Cu3GeO4 (P2/m), (102) surface | ML-r2SCAN+U+rVV10 | ionization energy 5.55 eV